These calculated values have been blurred a little, so none is exact.

Result for the Sc_Hf–La_Hf complex in hafnium(IV) oxide (HfO2) (Pca2_1), approximate PBE0 level, binding energy (positive if they attract) (La_Hf(-1) + Sc_Hf(-1) → La_Hf–Sc_Hf(-2)): about -0.11 eV.
If approximate HSE is used for the Si_Hf–Mg_Hf complex in monoclinic hafnium(IV) oxide (P2_1/c), the resulting binding energy (positive if they attract) (Fermi level at mid-gap) is about 0.7 eV.
With exchange and correlation described by approximate PBE0, the binding energy (positive if they attract) (Li_Al(0) + S_N(+1) → Li_Al–S_N(+1)) for Li on Al's site next to S on N's site in wurtzite AlN (P63mc) is 1.4 eV.
Next is the S_P–O_P complex in 3C-gallium monophosphide (remark: the host may rearrange around O_P–S_P(0)), where approximate r²SCAN puts the binding energy (positive if they attract) (O_P(-1) + S_P(+1) → O_P–S_P(0)) at about 1.19 eV.
At the approximate HSE level, the binding energy (positive if they attract) (Al_Ga(0) + Li_Zn(-1) → Al_Ga–Li_Zn(-1)) for Al on Ga's site next to Li on Zn's site in InGaZnO4 (P2/m, an ordered alloy) is -0.03 eV.
If approximate HSE is used for the B_Si–Al_Si complex in disilicon dinitride oxide (Si2N2O) (Cmc2_1), the resulting binding energy (positive if they attract) (Al_Si(-1) + B_Si(-1) → Al_Si–B_Si(-2)) is -0.36 eV.
Here the binding energy (positive if they attract) (Ba_Hf(-2) + Ba_Hf(0) → Ba_Hf–Ba_Hf(-2)) for the Ba_Hf–Ba_Hf complex in baddeleyite-type hafnium(IV) oxide (remark: Ba_Hf–Ba_Hf(-2) has rearranged away from the named sites; the host may rearrange around Ba_Hf(0)) is given by approximate HSE as about 1.3 eV.
Based on approximate r²SCAN, the binding energy (positive if they attract) (Y_Hf(0) + Y_Zr(0) → Y_Hf–Y_Zr(0)) for the Y_Zr–Y_Hf complex in ordered Hf0.5Zr0.5O2 (Pc, long-range-ordered alloy) is estimated at about -0.22 eV.
